crystal	space group	method	spectral width of the hyperbolic regime [eV]
Ni$_{3}$Cu	C2/m	ML-DFT-r2SCAN	0.000
La3TiAl3Ge2	P-62m	ML-DFT-r2SCAN	0.000
Mg4NiGa3	Pmm2	ML-DFT-r2SCAN	0.000
Ca$_{2}$Y$_{14}$TaNb$_{7}$	Pmm2	ML-DFT-r2SCAN	0.000
BaAl$_{5}$CuAg$_{2}$Rh	C2/c	ML-DFT-r2SCAN	0.000
Ni$_{3}$Pd$_{4}$Zn	I4/mmm	ML-DFT-r2SCAN	0.000
Sr$_{2}$Pd$_{3}$ZnSn$_{4}$	P$\bar{4}$m2	ML-DFT-r2SCAN	0.000
Ba4MgCr2Zn	R-3m	ML-DFT-r2SCAN	0.000
Ba$_{3}$Ca$_{26}$Mg$_{14}$Al$_{3}$	I4	ML-DFT-r2SCAN	0.000
Zr$_{2}$MnCoRh$_{2}$Au$_{2}$	P$\bar{4}$m2	ML-DFT-r2SCAN	0.000
Zn4Ga7PtRh4	P2	ML-DFT-r2SCAN	0.000
Mn3Fe5B4	Cmmm	ML-DFT-r2SCAN	0.000